Estimated by a model fitted to DFT

Compound & Theory & Remark & Result \\
\hline
film of Sc (0001) on TiO$_{2}$ (100) (rutile structure) & ML-r2SCAN+rVV10 & this method failed a lab check: a work of adhesion's change between two substrates & work of interfacial separation per unit area 2.6 J/m^2 \\
TaB$_{2}$ (0001) (P6/mmm)/AgGaSe$_{2}$ (103) (I$\bar{4}$2d) stack & ML-r2SCAN+rVV10 & this method failed a lab check: work of separation & interface separation energy 2.8 J/m^2 \\
P63/mmc LiO(10-10) on I41/amd CaCrO4(100) & ML-r2SCAN+rVV10 & - & interface separation energy 0.4 J/m^2 \\
LaSn$_{3}$ (110) (Pm$\bar{3}$m)/YPt$_{2}$ (110) (Fd$\bar{3}$m) stack & ML-r2SCAN+rVV10 & - & interface separation energy 2.5 J/m^2 \\
NdMg$_{2}$ (111) (Fd$\bar{3}$m)/CaCd$_{2}$Sb$_{2}$ (0001) (P$\bar{3}$m1) stack & ML-r2SCAN+rVV10 & this method failed a lab check: work of separation & interface separation energy 1.7 J/m^2 \\
Zr (10$\bar{1}$0) (P6$_{3}$/mmc)/LaNi$_{2}$ (100) (Fd$\bar{3}$m) stack & ML-r2SCAN+rVV10 & - & interface separation energy 3.5 J/m^2 \\
Au (110) (Fm$\bar{3}$m)/W (110) (Im$\bar{3}$m) stack & ML-r2SCAN+rVV10 & - & interface separation energy 3.7 J/m^2 \\
RbI (100) (Fm$\bar{3}$m)/SrHfO$_{3}$ (010) (Pnma) stack & ML-r2SCAN+rVV10 & - & interface separation energy 0.5 J/m^2 \\
Pnnm PtGe2(110) on Pm-3m RbCaF3(100) & ML-r2SCAN+rVV10 & this method failed a lab check: work of separation & interface separation energy 0.4 J/m^2 \\
Au (111) (Fm$\bar{3}$m)/RhTe (10$\bar{1}$1) (P6$_{3}$/mmc) stack & ML-r2SCAN+rVV10 & - & interface separation energy 1.9 J/m^2 \\
Ti$_{6}$Ge$_{5}$ (010) (Ibam)/Mg (0001) (P6$_{3}$/mmc) stack & ML-r2SCAN+rVV10 & - & interface separation energy 1.7 J/m^2 \\
WC (10$\bar{1}$0) (P$\bar{6}$m2)/RbSmSe$_{2}$ (10$\bar{1}$4) (R$\bar{3}$m) stack & ML-r2SCAN+rVV10 & this method failed a lab check: work of separation & interface separation energy 0.9 J/m^2 \\
Fdd2 Y3Ge5(010) on R-3m CaCN2(01-12) & ML-r2SCAN+rVV10 & this method failed a lab check: work of separation & interface separation energy 0.8 J/m^2 \\
CdTe (111)A (F$\bar{4}$3m)/Al$_{2}$O$_{3}$ (0001) (R$\bar{3}$c) stack & ML-r2SCAN+rVV10 & - & interface separation energy 0.7 J/m^2 \\
film of AgMg (110) on Mo$_{2}$N (100) (anti-anatase structure) & ML-r2SCAN+rVV10 & this method has passed no lab check, and failed one on pairs that react & work of interfacial separation per unit area 2.2 J/m^2 \\
Cmcm Nb2B3(010) on Amm2 La4O4Se3(100) & ML-r2SCAN+rVV10 & this method failed a lab check: work of separation & interface separation energy 1.6 J/m^2 \\
Pd$_{20}$Te$_{7}$ (01$\bar{1}$2) (R$\bar{3}$)/KMgF$_{3}$ (100) (Pm$\bar{3}$m) stack & ML-r2SCAN+rVV10 & this method failed a lab check: work of separation & interface separation energy 0.4 J/m^2 \\
Li (100) (Im$\bar{3}$m)/CaMg$_{2}$N$_{2}$ (10$\bar{1}$1) (P$\bar{3}$m1) stack & ML-r2SCAN+rVV10 & this method failed a lab check: work of separation & interface separation energy 1.1 J/m^2 \\
Co$_{2}$MnGa (111) (Fm$\bar{3}$m)/AlAs (111)A (F$\bar{4}$3m) stack & ML-r2SCAN+rVV10 & this method failed a lab check: work of separation & interface separation energy 2.8 J/m^2 \\
Cr (111) (Im$\bar{3}$m)/MoO$_{2}$ (100) (P2$_{1}$/c) stack & ML-r2SCAN+rVV10 & - & interface separation energy 3.1 J/m^2 \\
Ba$_{3}$SnO (110) (Pm$\bar{3}$m)/TiTc (100) (Pm$\bar{3}$m) stack & ML-r2SCAN+rVV10 & - & interface separation energy 1.7 J/m^2 \\
P63/mmc NbSe2(0001) on P63mc InN(11-20) & ML-r2SCAN+rVV10 & this method failed a lab check: work of separation & interface separation energy 0.6 J/m^2 \\
NdMg$_{2}$ (100) (Fd$\bar{3}$m)/TiRe (110) (Pm$\bar{3}$m) stack & ML-r2SCAN+rVV10 & - & interface separation energy 2.9 J/m^2 \\
V(110) on MoN(10−10) (δ-MoN structure) & ML-r2SCAN+rVV10 & this method has passed no lab check, and failed one on pairs that react & work of interfacial separation per unit area 5.1 J/m^2 \\
YRh$_{2}$ (110) (Fd$\bar{3}$m)/PtO$_{2}$ (010) (Pnnm) stack & ML-r2SCAN+rVV10 & this method failed a lab check: work of separation & interface separation energy 4.9 J/m^2 \\
P3121 Te(10-10) on P21/m ZrSe3(001) & ML-r2SCAN+rVV10 & - & interface separation energy 0.2 J/m^2 \\
TaN (10$\bar{1}$0) (P$\bar{6}$2m)/PrN (100) (Fm$\bar{3}$m) stack & ML-r2SCAN+rVV10 & this method failed a lab check: work of separation & interface separation energy 2.5 J/m^2 \\
TiRu (110) (Pm$\bar{3}$m)/BeF$_{2}$ (10$\bar{1}$1) (P3$_{1}$21) stack & ML-r2SCAN+rVV10 & this method failed a lab check: work of separation & interface separation energy 1.2 J/m^2 \\
film of La (001) on Ti-terminated Ti$_{2}$SC (0001) (211 MAX structure) & ML-r2SCAN+rVV10 & this method has passed no lab check, and failed one on pairs that react & work of interfacial separation per unit area 2.4 J/m^2 \\
Ru (10$\bar{1}$0) (P6$_{3}$/mmc)/YGe (010) (Cmcm) stack & ML-r2SCAN+rVV10 & - & interface separation energy 4.1 J/m^2 \\
ZrGe (001) (Pnma)/GaP (110) (F$\bar{4}$3m) stack & ML-r2SCAN+rVV10 & this method failed a lab check: work of separation & interface separation energy 1.4 J/m^2 \\
Co$_{2}$MnSi (110) (Fm$\bar{3}$m)/Al (110) (Fm$\bar{3}$m) stack & ML-r2SCAN+rVV10 & - & interface separation energy 3.5 J/m^2 \\